Estimates, from a fitted model

For each compound: ML-estimated lattice parameter a [angstroms]; ML-estimated thermal conductivity [W/(m K)]
Ba2Ca3P7 [#189], 9.91, 1.63
Ba4Mn2CuO12 [#166], 6.225, 1.47
Re0.27Mo0.73C [#225], 4.903, 36.6
Pr2Tm3Al3O12 [Ia-3d], 11.10, 3.42
Tm3Cr7B2 [P63/mmc], 6.94, 5.4
Fe0.25Mn0.25Cd0.25In0.17P0.85As0.15Se3 [#148], 8.94, 1.42
MgPd2Pb [#225], 6.53, 39.1
Fe0.5Sb1.5O4 [#136], 4.815, 12.6